ML estimates for materials that may not exist

| crystal | space group | functional | bulk modulus B [GPa] |
|---|---|---|---|
| LiBi3Se4 | P4/mmm | ML-r²SCAN+rVV10 | 51.6 |
| Cr3SiGe2S6 | R-3 | ML-DFT-r2SCAN | 77 |
| Ga12Co3Cu7Pd2 | Cm | ML-DFT-PBEsol | 141 |
| HfTaNb2C2N2 | I4/mmm | ML-DFT-r2SCAN | 313 |